Estimated by a model fitted to DFT

Calculations on the Pt3Ge2(001) (Pnma)/Ba2PbO4(112) (I4/mmm) interface with ML-estimated r2SCAN+rVV10 (remark: this method failed a lab check: work of separation) yield an ideal work of separation (W_sep) of 1.29 J/m^2.